Estimated by a model fitted to DFT

Crystal & Space group & System & Theory & Remark & Result \\
\hline
CuAu-I ordered InGaAs2 & P-4m2 & single Na interstitial and an interstitial H atom on neighbouring sites, an ordered alloy & estimated HSE06 & shallow levels aren't counted & energy of the +2/0 transition below the conduction band bottom 0.12 eV \\
ZrSiO4 & I41/amd & nearest-neighbor pair of molybdenum in place of one zirconium atom and cadmium substituting for silicon & ML-HSE06 & shallow levels aren't counted & transition level below conduction band (+1/0) 5.4 eV \\
hafnon (HfSiO4) & - & complex of magnesium at a hafnium site and nitrogen replacing an oxygen atom & ML-HSE06 & shallow levels aren't counted & depth of the +2/+1 level below the CBM 5.66 eV \\
β-Ga2O3 & - & complex of substitutional In on the Ga sublattice and a Cu atom at an interstitial site & estimated HSE06 & shallow levels aren't counted & transition level below conduction band (+2/+1) 2.31 eV \\